| Crystal | Space group | System | Functional | κ_L along c [W m⁻¹ K⁻¹] |
|---|---|---|---|---|
| orthorhombic In2Cu4Te10Mo2S | Pmna | at T = 300 K | ML-r2SCAN+rVV10 | 1.38 |
| monoclinic Mg2BN2I | C2/c | at T = 300 K | ML-r²SCAN | 3.38 |
| orthorhombic Zn9P2Se6 | Imm2 | at T = 300 K | ML-r2SCAN+rVV10 | 8.4 |
| CuZn2GaTe4 | I-42m | at 300 K | ML-r2SCAN+rVV10 | 12.5 |
| rhombohedral Sr2(CO3)Br2 | R3 | at T = 300 K | ML-r²SCAN | 0.80 |
| orthorhombic BaAs2O6 | P2_12_12_1 | at T = 300 K | ML-r²SCAN | 2.13 |
| hexagonal Cs6K3AlSb4 | P6_3/mmc | at T = 300 K | ML-r2SCAN+rVV10 | 0.47 |
| tetragonal CuNiTaO6 | P4_2nm | at T = 300 K | ML-r2SCAN+U | 7.6 |
| ZnHgTe2 | Pna21 | at 300 K | ML-r²SCAN | 0.87 |
| tetragonal lead tungsten oxide | I4_1/a | at T = 300 K | ML-r²SCAN | 1.09 |
| α-NaFeO2-type potassium bismuth disulfide | - | at T = 300 K | ML-r2SCAN+rVV10 | 1.27 |
| ScAgSeO | Cmm2 | at 300 K | ML-r²SCAN | 1.27 |
| KYTe2 | R-3m | at 300 K | ML-r2SCAN+rVV10 | 2.32 |
| orthorhombic BaCu2GeSe4 | Ama2 | at T = 300 K | ML-r²SCAN | 1.50 |
| monoclinic argentic oxide | P2_1/c | at T = 300 K | ML-r²SCAN | 7.1 |
| monoclinic Na2ZnGeS4 | Pc | at T = 300 K | ML-r²SCAN | 2.12 |
| monoclinic discandium trisulfide | Cm | at T = 300 K | ML-r²SCAN | 4.4 |
| orthorhombic Ba2CaF6 | Immm | at T = 300 K | ML-r²SCAN | 2.71 |
| CdBi4P4S | C2/m | at 300 K | ML-r2SCAN+rVV10 | 0.86 |
| hexagonal Pb2FeNbO6 | P6_3/mmc | at T = 300 K | ML-r2SCAN+U | 1.56 |
| CdHgS2 | P-4m2 | at 300 K | ML-r²SCAN | 0.80 |
| β-calcium metaphosphate | - | at T = 300 K | ML-r²SCAN | 1.86 |
| MgGa2SnO6 | C2/c | at 300 K | ML-r²SCAN | 13.1 |
| Ca5Se4Te | Immm | at 300 K | ML-r2SCAN+rVV10 | 7.2 |